# Output of a DFT surrogate

[ML-r2SCAN+rVV10] Sn(100) in contact with rutile-structured MgF2(110) (remark: this method failed a lab check): work of separation W_sep = 0.37 J/m²
[ML-r2SCAN+rVV10] Al3Sc(111) in contact with TiAl-terminated antiperovskite-structured Ti3AlC(001) (remark: this method failed a lab check): work of separation W_sep = 2.47 J/m²
[ML-r2SCAN+rVV10] TiAl(101) in contact with La-terminated X1 oxyorthosilicate-structured La2SiO5(010) (remark: this method failed a lab check): work of separation W_sep = 1.29 J/m²
[ML-r2SCAN+rVV10] Pt3Sn(111) in contact with tungsten carbide-structured MoC(10−11) (remark: this method failed a lab check): work of separation W_sep = 3.58 J/m²
[ML-r2SCAN+rVV10] Sb(0001) in contact with MnP-structured IrSi(011) (remark: this method failed a lab check): work of separation W_sep = 1.11 J/m²
[ML-r2SCAN+rVV10] Hf(0001) in contact with TiO2-terminated cubic perovskite-structured SrTiO3(001) (remark: this method failed a lab check): work of separation W_sep = 2.95 J/m²
[ML-r2SCAN+rVV10] Li(110) in contact with Ta-terminated TaN(10−12) (tungsten carbide type) (remark: this method failed a lab check): work of separation W_sep = 2.33 J/m²
[ML-r2SCAN+rVV10] Pb(111) on TiO2(001) (brookite structure) (remark: this method failed a lab check): work of separation W_sep = 0.46 J/m²
[ML-r2SCAN+rVV10] Cd(0001) in contact with B-terminated aluminium diboride-structured VB2(0001) (remark: this method failed a lab check): work of separation W_sep = 1.68 J/m²
[ML-r2SCAN+rVV10] Rh(111) in contact with Mo-terminated tungsten carbide-structured MoC(0001) (remark: this method failed a lab check): work of separation W_sep = 5.68 J/m²
[ML-r2SCAN+rVV10] Pb(001) on Zr-ended Zr2SnC(0001) (211 MAX structure) (remark: this method failed a lab check): work of separation W_sep = 2.57 J/m²
[ML-r2SCAN+rVV10] CuZn(110) on Hf-ended SrHfO3(101) (orthorhombic perovskite structure) (remark: this method failed a lab check): work of separation W_sep = 1.16 J/m²
[ML-r2SCAN+rVV10] Ru(0001) on Al-ended Ti3AlC2(0001) (312 MAX structure) (remark: this method failed a lab check): work of separation W_sep = 4.61 J/m²
[ML-r2SCAN+rVV10] Rh(001) in contact with fluorite-structured NiSi2(110) (remark: this method failed a lab check): work of separation W_sep = 4.95 J/m²
[ML-r2SCAN+rVV10] Ag(001) on LiCl(110) (rock salt structure) (remark: this method failed a lab check): work of separation W_sep = 0.46 J/m²
[ML-r2SCAN+rVV10] K(110) in contact with delafossite-structured PdCoO2(01−11) (remark: this method failed a lab check): work of separation W_sep = 1.61 J/m²
[ML-r2SCAN+rVV10] Zn(0001) in contact with rutile-structured RuO2(110) (remark: this method failed a lab check): work of separation W_sep = 1.66 J/m²
[ML-r2SCAN+rVV10] Bi(0001) in contact with rhombohedral perovskite-structured LaAlO3(10−14) (remark: this method failed a lab check): work of separation W_sep = 0.39 J/m²
[ML-r2SCAN+rVV10] Cu(111) on Sn-ended CaSnO3(010) (orthorhombic perovskite structure) (remark: this method failed a lab check): work of separation W_sep = 1.64 J/m²
[ML-r2SCAN+rVV10] Ta(110) in contact with Ga2O3(0001) (corundum type) (remark: this method failed a lab check): work of separation W_sep = 2.29 J/m²
[ML-r2SCAN+rVV10] Tl(0001) in contact with rock salt-structured ZrN(001) (remark: this method failed a lab check): work of separation W_sep = 1.17 J/m²
[ML-r2SCAN+rVV10] CuPd(110) on LiNbO3(11−20) (lithium niobate structure) (remark: this method failed a lab check): work of separation W_sep = 1.05 J/m²
[ML-r2SCAN+rVV10] RuAl(110) in contact with Ta-terminated ε-Fe2N-structured Ta2N(0001) (remark: this method failed a lab check): work of separation W_sep = 5.53 J/m²
[ML-r2SCAN+rVV10] Pd(001) on ThO2(110) (fluorite structure) (remark: this method failed a lab check): work of separation W_sep = 1.42 J/m²
[ML-r2SCAN+rVV10] Pd(001) in contact with FeB-structured TiB(210) (remark: this method failed a lab check): work of separation W_sep = 4.76 J/m²
[ML-r2SCAN+rVV10] Tl(0001) in contact with C-terminated antiperovskite-structured Ti3AlC(111) (remark: this method failed a lab check): work of separation W_sep = 1.58 J/m²
[ML-r2SCAN+rVV10] Mo(110) on HfSiO4(100) (zircon structure) (remark: this method failed a lab check): work of separation W_sep = 1.38 J/m²
[ML-r2SCAN+rVV10] Fe(110) in contact with thortveitite-structured Sc2Si2O7(111) (remark: this method failed a lab check): work of separation W_sep = 1.39 J/m²
[ML-r2SCAN+rVV10] Os(0001) in contact with Re-terminated rhenium diboride-structured ReB2(0001) (remark: this method failed a lab check): work of separation W_sep = 6.01 J/m²
[ML-r2SCAN+rVV10] Ni(111) in contact with rock salt-structured NaF(001) (remark: this method failed a lab check): work of separation W_sep = 0.42 J/m²
[ML-r2SCAN+rVV10] CuAu(101) in contact with calcium hexaboride-structured LaB6(111) (remark: this method failed a lab check): work of separation W_sep = 1.77 J/m²
[ML-r2SCAN+rVV10] Pd(111) in contact with rock salt-structured ZrN(110) (remark: this method failed a lab check): work of separation W_sep = 3.86 J/m²